Approximate values from a learned model for materials that may not exist.

We ran ML-r2SCAN with HSE06 band edges on Ga incorporated on the Te sublattice in TeO2 in No. 19 (remark: further charges may be stable) and found that its acceptor level (−/0) above Ev is 1.0 eV.
When Mg incorporated on the Al sublattice in AlN in No. 186 is calculated with ML-r2SCAN with HSE06 band edges (remark: further charges may be stable), the acceptor level (−/0) above Ev is 1.0 eV.
When Mg incorporated on the La sublattice in LaNaSe2 in No. 166 is calculated with ML-hybrid DFT (HSE06) (remark: further charges may be stable), the acceptor level (−/0) above Ev is 0.5 eV.
When N on Se's site in YSbSe3 in P21/m is calculated with ML-hybrid DFT (HSE06) (remark: further charges may be stable), the acceptor level (−/0) above Ev is 0.0 eV.
When Nb incorporated on the Hf sublattice in Hf3N4 in No. 220 is calculated with ML-hybrid DFT (HSE06) (remark: further charges may be stable), the acceptor level (−/0) above Ev is 2.0 eV.
When N on Mg's site in Sr2MgAlN3 in P212121 is calculated with ML-r2SCAN with HSE06 band edges (remark: further charges may be stable), the acceptor level (−/0) above Ev is 1.7 eV.
We ran ML-r2SCAN+rVV10 with HSE06 band edges on Sb incorporated on the Se sublattice in Ga4HgAs4Se in No. 160 (remark: further charges may be stable) and found that its acceptor level (−/0) above Ev is 0.3 eV.
We ran ML-r2SCAN+rVV10 with HSE06 band edges on As incorporated on the Te sublattice in CdCuAgSiTe4 in No. 82 (remark: further charges may be stable) and found that its acceptor level (−/0) above Ev is 0.2 eV.
We ran ML-DD-RSH-CAM on Sc incorporated on the Zn sublattice in Zn5Te4S in No. 44 (remark: further charges may be stable) and found that its acceptor level (−/0) above Ev is 2.2 eV.
We ran ML-hybrid DFT (HSE06) on K on Ba's site in BaSr3F8 in Pm-3m (remark: further charges may be stable) and found that its acceptor level (−/0) above Ev is 1.1 eV.
When S on F's site in K2TlRhF6 in Fm-3m is calculated with ML-r2SCAN with HSE06 band edges (remark: further charges may be stable), the acceptor level (−/0) above Ev is 2.4 eV.
We ran ML-hybrid DFT (HSE06) on Mg incorporated on the Y sublattice in YPO4 in No. 141 (remark: further charges may be stable) and found that its acceptor level (−/0) above Ev is 0.6 eV.